Compound  Symmetry  Functional  Refractive index extrapolated to infinite wavelength
triclinic C13Br13O5PW  P-1, no. 2  ML-r²SCAN+rVV10 shifted to the HSE06 gap  2.01
monoclinic B15H22N2  P2_1, no. 4  ML-r²SCAN+rVV10 shifted to the HSE06 gap  1.73
tetragonal Li4OCl2  I4/mmm, no. 139  ML-r²SCAN shifted to the HSE06 gap  1.67
cubic Ca2Si  -  ML-r²SCAN shifted to the HSE06 gap  3.11
Li12MgP2N8  Cc  ML-r²SCAN shifted to the HSE06 gap  1.97
Mn2GeO3  Cc  ML-r²SCAN shifted to the HSE06 gap  2.24
hexagonal Sr2TeO  P6_3/mmc, no. 194  ML-r²SCAN+rVV10 shifted to the HSE06 gap  2.21
CsCrPaO6  P21/c  ML-r²SCAN+U shifted to the HSE06 gap  1.94
rhombohedral Ta3Sb(PO4)6  R3, no. 146  ML-r²SCAN shifted to the HSE06 gap  1.78
hexagonal TlLi(SbO3)(OH)  P6_3/m, no. 176  ML-r²SCAN+rVV10 shifted to the HSE06 gap  1.92
AgPSe3F6  C2/m  ML-r²SCAN+rVV10 shifted to the HSE06 gap  1.94
Cd3TeO6  C2/c  ML-r²SCAN shifted to the HSE06 gap  2.01
Mg3La2O5F2  I4/mmm  ML-r²SCAN shifted to the HSE06 gap  1.84
PbCoS3  Cc  ML-r²SCAN shifted to the HSE06 gap  3.19
monoclinic ScInBr6  C2, no. 5  ML-r²SCAN+rVV10 shifted to the HSE06 gap  2.00
monoclinic LiHg2Br3  Cc, no. 9  ML-r²SCAN+rVV10 shifted to the HSE06 gap  2.13